At the ML-DFT-HSE06 level, La3UO6Br3 in P63/m shows an ε_inf of 4.53.

At the ML-PBEsol+U, on the structure from r2SCAN level, BaZn2Fe4Si4O15 in Cmcm shows an ε_inf of 3.38.

At the ML-DFT-HSE06 level, C11H8BrN3O in P-1 shows an ε_inf of 3.11.

At the ML-DFT-r2SCAN level, Sr6Ga2La4O15 in P2/c shows a high-frequency dielectric constant ε∞ (r2SCAN) of 3.79.

According to ML-DFT-r2SCAN, Sr2ZnCdSi4P8 in P63mc has a high-frequency dielectric constant ε∞ (r2SCAN) of 9.2.

At the ML-DFT-r2SCAN level, Zn3InGa7As14 in P1 shows a high-frequency dielectric constant ε∞ (r2SCAN) of 12.9.

At the ML-DFT-r2SCAN level, MgGeSb2 in I-42d shows an ε_inf of 13.1.

According to ML-DFT-r2SCAN, paraelectric strontium bismuth tantalate in I4/mmm has a high-frequency dielectric constant ε∞ (r2SCAN) of 5.47.